ML-r²SCAN+rVV10 gives hexagonal Ba2PCl (No. 194) an electron effective mass m* of 0.51 m0.

ML-r²SCAN+rVV10 with HSE06 band edges predicts that the Sn(100)–ML ZrS3 interface (remark: this method failed a lab check) has an electron barrier height of 0.11 eV.

ML-r2SCAN meta-GGA predicts that KBa2SbS5 (I4/mcm) has an average linear thermal expansivity at T = 300 K of 25.9 ppm/°C.

ML-HSE06 hybrid DFT predicts that hexagonal AlBN (No. 187) has a predicted bandgap energy of 0.00 eV.

ML-r2SCAN meta-GGA predicts that CaLa4Pt4 (I4/m) has a predicted bandgap energy of 0.00 eV.

ML-HSE06 hybrid DFT gives amorphous silicon-arsenic-tellurium-sulfur (9 at.% Si, 34 at.% As, 21 at.% Te and 36 at.% S) (remark: a learned potential made the glass) a predicted band gap E_g excluding band-tail states of 2.05 eV.

ML-r2SCAN meta-GGA gives monoclinic Sc5C2O3 (No. 12) a compression modulus of 181 GPa.

ML-r²SCAN+rVV10 gives amorphous Zn62Si29W9 oxide (remark: a learned potential made the glass) a ΔE_form of -2.17 eV per atom.

ML-r2SCAN meta-GGA gives triclinic bismuth orthoniobate (BiNbO4) (No. 2) a high-frequency dielectric constant of 5.76.

ML-HSE06 hybrid DFT gives hexagonal TlCoI3 (No. 194) a predicted bandgap energy of 2.65 eV.

ML-r2SCAN meta-GGA predicts that the (101) face of tetragonal La2Pd9Ag (No. 139) has a specific surface energy of 1.36 J m⁻².

ML-RPBE predicts that the (102) face of tetragonal Cd3ZnSe4 (No. 121) has a DFT-RPBE adsorption energy E_ads of H of 1.48 eV.